In place of calculations or measurements, all entries below give a machine-learned model's estimate of what the named method would yield. Some random noise has been added.

This section concerns P on a host lattice site at the interface of TiCu2Al on Ge(111) (remark: an idealized interface), whose dopant segregation energy (best interface site relative to the semiconductor interior, negative if the interface is preferred) in ML-r2SCAN is -1.3 eV.
Property: interface segregation energy (referenced to the dopant inside the semiconductor, negative if the best interface site attracts it); system: one S atom in place of a host Si atom at an interface site in the PdSn3 (relaxed from COD 1536193)/Si(110) stack (remark: an idealized interface); ML-r2SCAN value: about -2.7 eV.
The ML-r2SCAN+rVV10 value of the relaxed work of separation for W(110)/LaOBr(001) (matlockite structure) with 1.0e15 Ti atoms per square centimetre between film and substrate (remark: this method failed a lab check: a work of adhesion's change between two substrates) is 0.7 J/m².
Our ML-HSE06 estimate of the pair binding energy (energy of the isolated neutral defects minus that of the neutral pair) for the Na_i defect directly beside a single O atom replacing C in 3C-SiC is 2.6 eV.
The ML-r2SCAN functional places the segregation energy (best interface site versus semiconductor bulk, negative values favour pile-up) for the ScSi/Si(111) heterointerface hosting In substituting for Si (remark: an idealized interface) at -1.3 eV.
We report the ML-r2SCAN energy of segregation (dopant at the optimal interface site minus dopant in the semiconductor) for amorphous La0.8Si0.2O1.6 on Si(001) with a substitutional In atom at the interface (remark: an idealized interface; a learned potential made the glass) as 0.0 eV.
Within the ML-HSE06 approximation, the total association energy (energy released when the vacancy and all dopants come together, all species neutral) for a vacancy decorated with two Mg and two Se on adjacent substitutional sites in Ge takes the value about 6.5 eV.
For a vacancy whose nearest neighbours include one Se and one Sb in germanium, the full dissociation energy (cost of separating the cluster into a vacancy and individual dopants, all neutral) expected from ML-HSE06 is 3.71 eV.
We report the ML-r2SCAN relaxed work of separation (impurity left on the energetically preferred surface) for Pd(111)/Zr-ended ZrB2(0001) (aluminium diboride structure) with 3.3e14 atoms/cm² of S between film and substrate (remark: not checked against measurements) as about 2.48 J/m².
ML-HSE06 puts the pair binding energy for substitutional Si in the first coordination shell of interstitial B in germanium (remark: all defects neutral) at 0.4 eV.
As for silicon containing the W_i defect attached to a vacancy with three C on neighbouring lattice sites, the capture energy (drop in energy on adding one neutral interstitial to the neutral cluster) with ML-HSE06 comes out at 3.9 eV.
Method: ML-HSE06; property: binding energy (neutral pair relative to its separate neutral parts, positive if bound); structure: P at a site normally held by As in the first coordination shell of F at an interstitial site in AlAs (F-43m); value: 0.8 eV.
System: a substitutional Al atom where amorphous Ta0.7La0.3O2.2 meets Si(001) (remark: an idealized interface; a learned potential made the glass); functional: ML-r2SCAN; energy of segregation (dopant at the optimal interface site minus dopant in the semiconductor): about -1.00 eV.
Entry for the In(101)/anti-CdI2-type Ta2C(0001) boundary decorated with an amount of S equivalent to 0.38 ML (remark: this method has passed no lab check, and failed one on pairs that react): ML-r2SCAN+rVV10 work of separation = about 1.7 J/m2.
System: an extra B atom between lattice sites trapped by a dopant-vacancy complex of composition Ge4V in silicon; functional: ML-HSE06; attachment energy (one extra neutral interstitial joining a neutral cluster, positive if bound): 6.69 eV.
ML-HSE06 puts the neutral-pair binding energy for the Mn interstitial immediately neighbouring one Ti atom in place of a host Mg atom in MgO at 4.4 eV.
